Predictions of a model fitted to DFT.

crystal & symmetry & system & functional & remark & result \\
\hline
amorphous ScBaPOx (Sc:Ba:P = 63:22:15) & - & - & ML-r²SCAN+rVV10 & a learned potential made the glass & density 4.1 g cm⁻³ \\
Rb12SrBiSb6S18 & C2/c, No. 15 & (100) surface, from the bulk band edges & ML-hybrid DFT (HSE06) & - & E_vac − E_VBM 4.3 eV \\
Mg8Hg3RuS12 & P1, No. 1 & (010) surface & an ML model of the study of adsorption in HSE06+D4 (starting from r²SCAN's structures) & - & adsorption energy of sulfur from HSE06 with the D4 dispersion correction -0.3 eV \\
MgZnCl4 & Cmcm, No. 63 & - & ML-DFT (r2SCAN) & - & isotopically pure average lattice thermal conductivity at 300 K (r2SCAN, BTE) 2.1 W/mK \\
Ba3Ga4AgAs3SeO8 & P-1, No. 2 & (-221) surface & ML-DFT (r2SCAN) & - & surface energy 0.6 J m-2 \\
Li(110) in contact with Li2O(111) & - & - & ML-r²SCAN+rVV10 & this method failed a lab check & W_sep 0.4 J m-2 \\
Sr3Ni3Ge & Cmcm, No. 63 & (010) surface & ML-DFT (r2SCAN) & - & surface energy 0.5 J m-2 \\
Zr2InRh3 & Cmmm, No. 65 & - & ML-DFT (r2SCAN) & - & modulus of rigidity 40 GPa \\
Y8IrAg2 & C2/m, No. 12 & - & ML-DFT (r2SCAN) & - & estimated E_gap 0.0 eV \\
Nb & Im-3m & dilute Ag solute & ML-DFT (r2SCAN) & - & heat of solution with respect to the pure elemental solute 0.7 eV \\
RbPaSb2 & R-3m & - & ML-r²SCAN+rVV10 & - & modulus of rigidity 17 GPa \\
Pt4Ga5 & Immm, No. 71 & (012) surface & ML-r²SCAN+rVV10 & - & vacuum work function 4.6 eV \\
In0.5Ga0.5As0.5Sb0.5/InP, coherently strained to (001)-oriented InP & - & - & ML-HSE06 + SOC & this method failed a lab check & VBO (first layer relative to the second layer) 1.0 eV \\
double-layer LiTa2S4 & - & - & ML-r²SCAN+rVV10 & this method failed a lab check & work of separation W_sep 0.39 J m-2 \\
amorphous In74Bi26 oxide & - & - & ML-DFT (r2SCAN) & a learned potential made the glass & static relative permittivity εr 19 \\
NaPd2Si2 & I4/mmm & (001) surface & ML-DFT (r2SCAN) & - & surface energy 0.9 J m-2 \\